Surrogate-model predictions

cubic indium arsenide (110) deposited on orthorhombic perovskite sodium magnesium fluoride (001) / estimated r²SCAN+rVV10 / work of separation 0.35 J/m²